Estimated by a model fitted to DFT

{"compound": "cubic scandium(III) oxide", "system": "O_i–Ba_Sc complex", "method": "ML-HSE06 hybrid DFT", "remark": "shallow levels aren't counted", "(+1/0) CTL above the VBM [eV]": 1.11}
{"compound": "tetragonal SrTiO3", "space_group": "I4/mcm", "system": "Al on Sr's site next to Zr on Sr's site", "method": "estimated HSE06 hybrid DFT", "Eb (energy released on pairing) for Al_Sr^• + Zr_Sr^•• ⇌ (Al_Sr-Zr_Sr)^••• [eV]": 0.12}
{"compound": "diamond-cubic carbon", "space_group": "No. 227", "system": "selenium diffusing interstitially, +1 charge state", "method": "ML-HSE06 hybrid DFT", "migration barrier [eV]": 4.62}
{"compound": "2H-molybdenum(IV) sulfide", "space_group": "No. 194", "system": "Co_i–Ca_Mo complex", "method": "ML-HSE06 hybrid DFT", "Eb (energy released on pairing) for neutral defects [eV]": 1.88}